Estimated by a model fitted to DFT

When Mo(110) on IrO2(101) (rutile structure) is calculated with ML-r2SCAN+rVV10 (remark: this method has passed no lab check, and failed one on pairs that react), the separation work is 4.95 J/m2.

When P63/mmc Cr2AlC(0001) on I4/m Nb21S8(110) is calculated with ML-r2SCAN+rVV10, the ideal work of separation (W_sep) is 4.51 J/m2.

We ran ML-r2SCAN+rVV10 on C2/c GdNbO4(110) on I4/mmm Ca2ZnN2(110) and found that its ideal work of separation (W_sep) is 1.37 J/m2.

We ran ML-r2SCAN+rVV10 on the TiAl₃(112)/Sr₃P₂O₈(011̄2) interface (remark: this method failed a lab check: work of separation) and found that its ideal work of separation (W_sep) is 0.82 J/m2.

We ran ML-r2SCAN+rVV10 on the tetragonal MoO₂(001)/TiTc(100) interface and found that its ideal work of separation (W_sep) is 3.44 J/m2.

We ran ML-r2SCAN+rVV10 on P-6m2 NbN(10-11) on I4/mcm KInTe2(110) (remark: this method failed a lab check: work of separation) and found that its ideal work of separation (W_sep) is 2.07 J/m2.

We ran ML-r2SCAN+rVV10 on the Ta₂N(101̄0)/Ta₂Te₃(201̄) interface and found that its ideal work of separation (W_sep) is 1.51 J/m2.

We ran ML-r2SCAN+rVV10 on the LaZn₅(112̄1)/ZrGeO₄(001) interface (remark: this method failed a lab check: work of separation) and found that its ideal work of separation (W_sep) is 1.46 J/m2.

When the YGa₂(101̄1)/LiF(100) interface is calculated with ML-r2SCAN+rVV10 (remark: this method failed a lab check: work of separation), the ideal work of separation (W_sep) is 0.55 J/m2.

When P4/mmm FeNi(001) on Pnma SrSnO3(001) is calculated with ML-r2SCAN+rVV10 (remark: this method failed a lab check: work of separation), the ideal work of separation (W_sep) is 2.81 J/m2.

When the Cu₂ZnSnS₄(100)/SrO(100) interface is calculated with ML-r2SCAN+rVV10, the ideal work of separation (W_sep) is 0.34 J/m2.

We ran ML-r2SCAN+rVV10 on the NbTe₄(100)/LaS(100) interface and found that its ideal work of separation (W_sep) is 1.25 J/m2.

When P2/c InNbO4(110) on Pnma Ca2Si(011) is calculated with ML-r2SCAN+rVV10, the ideal work of separation (W_sep) is 2.22 J/m2.

We ran ML-r2SCAN+rVV10 on P3121 Te(10-10) on P63/mmc CaIn2P2(0001) and found that its ideal work of separation (W_sep) is 0.98 J/m2.

When the Ho(101̄0)/SrGa₄(103) interface is calculated with ML-r2SCAN+rVV10, the ideal work of separation (W_sep) is 2.38 J/m2.

When Pc Ag2ZnSiS4(010) on P4/nmm PrOI(001) is calculated with ML-r2SCAN+rVV10, the ideal work of separation (W_sep) is 0.25 J/m2.

When the ScPt₃(111)/TaN(101̄0) (P6̄m2) interface is calculated with ML-r2SCAN+rVV10, the ideal work of separation (W_sep) is 2.32 J/m2.

We ran ML-r2SCAN+rVV10 on the VP(101̄0)/Nb₃Si₂(100) interface and found that its ideal work of separation (W_sep) is 3.17 J/m2.

We ran ML-r2SCAN+rVV10 on the Th(111)/MgSiAs₂(100) interface (remark: this method failed a lab check: work of separation) and found that its ideal work of separation (W_sep) is 2.17 J/m2.

We ran ML-r2SCAN+rVV10 on the Mg(101̄1)/TaB(001) interface and found that its ideal work of separation (W_sep) is 2.6 J/m2.

We ran ML-r2SCAN+rVV10 on RuAl(110)/rock salt-structured TaN(110) (remark: this method has passed no lab check, and failed one on pairs that react) and found that its separation work is 4.24 J/m2.

When the Pd₃Te₂(110)/Ge(111) interface is calculated with ML-r2SCAN+rVV10 (remark: this method failed a lab check: work of separation), the ideal work of separation (W_sep) is 1.8 J/m2.

We ran ML-r2SCAN+rVV10 on the TiO(001)/ScPt(111) interface and found that its ideal work of separation (W_sep) is 2.18 J/m2.

We ran ML-r2SCAN+rVV10 on the fcc Co(110)/Nd₂O₂Se(0001) interface (remark: this method failed a lab check: work of separation) and found that its ideal work of separation (W_sep) is 1.73 J/m2.